According to ML-DFT-r2SCAN, BiNp<sub>2</sub>O<sub>15</sub>ScY<sub>4</sub> (#71) has a second-order elastic constant C<sub>11</sub> of 286 GPa.
At the ML-DFT-r2SCAN level, CaCoGe<sub>2</sub>Rh (#119) shows a second-order elastic constant C<sub>11</sub> of 193 GPa.